Machine-learning estimates for possibly hypothetical materials.

ML-r²SCAN+D3 gives non-crystalline S51Ga5Se44 (remark: a learned potential made the glass) a predicted bandgap without tail states of 1.7 eV.